# Output of a DFT surrogate for possibly hypothetical materials

| formula | symmetry | case | theory | τ_median of heat-conducting phonons [ps] |
|---|---|---|---|---|
| BaGd2ZnO5 | #71 | 300 K | ML-r2SCAN+U | 3.97 |
| La12Bi3NbO28 | #12 | 300 K | ML-DFT (r2SCAN) | 14.7 |
| SrYAgTe2O | Cmcm | at 300 K | ML-r2SCAN+rVV10 | 9.8 |
| Cs2PdI2Br4 | #139 | 300 K | ML-r2SCAN+rVV10 | 3.83 |
| YSi2N3 | #46 | 300 K | ML-DFT (r2SCAN) | 12.3 |
| Mg3Po2S | Cc | at 300 K | ML-r2SCAN+rVV10 | 62 |
| BaAl4B2O10 | #14 | 300 K | ML-r2SCAN+U | 13.6 |
| Hg2AlIn3S8 | #166 | 300 K | ML-DFT (r2SCAN) | 12.3 |
| MgZnTeS | #160 | 300 K | ML-r2SCAN+rVV10 | 45 |
| BiCrGeO6 | #102 | 300 K | ML-r2SCAN+U | 22.4 |
| Ba8Zr7WO24 | Pm-3m | at 300 K | ML-DFT (r2SCAN) | 4.7 |
| Ga2Al2ZrO8 | #15 | 300 K | ML-DFT (r2SCAN) | 13.5 |
| CsLaBaTe3 | #63 | 300 K | ML-r2SCAN+rVV10 | 8.2 |
| Sr3LaIrO6 | R-3c | at 300 K | ML-DFT (r2SCAN) | 7.1 |
| Rb2Gd4Ag4Se9 | C2/m | at 300 K | ML-DFT (r2SCAN) | 11.0 |
| DyTaO4 | #15 | 300 K | ML-DFT (r2SCAN) | 8.4 |
| BiSiTe3 | #162 | 300 K | ML-r2SCAN+rVV10 | 33.4 |
| NiMg(WO3)2 | #5 | 300 K | ML-r2SCAN+U | 17.7 |
| CdAl2SeS3 | #1 | 300 K | ML-DFT (r2SCAN) | 50 |
| Ca2O3 | #43 | 300 K | ML-DFT (r2SCAN) | 5.0 |
| RbAg2FeP2O8 | #147 | 300 K | ML-r2SCAN+U | 3.71 |
| NaCu2PAu2O7 | #122 | 300 K | ML-DFT (r2SCAN) | 4.5 |
| ScPS4 | F-43m | at 300 K | ML-r2SCAN+rVV10 | 6.4 |
| Mn3Se2S | #9 | 300 K | ML-r2SCAN+rVV10 | 51 |
| Ac5Mo2O12 | #12 | 300 K | ML-r2SCAN+U | 20.6 |
| K3La3Y2Se12 | P21/c | at 300 K | ML-r2SCAN+rVV10 | 8.6 |
| BaZr3O4F6 | #225 | 300 K | ML-DFT (r2SCAN) | 7.6 |
| KZn4SbO7 | #186 | 300 K | ML-DFT (r2SCAN) | 11.8 |
| BGa4Sb5 | R3m | at 300 K | ML-r2SCAN+rVV10 | 138 |
| Ba2Ca8Si2Sb2O13 | #139 | 300 K | ML-r2SCAN+rVV10 | 6.3 |
| Sm2(CN2)3 | #12 | 300 K | ML-DFT (r2SCAN) | 12.9 |
| Cs2IrOBr5 | #72 | 300 K | ML-r2SCAN+rVV10 | 5.2 |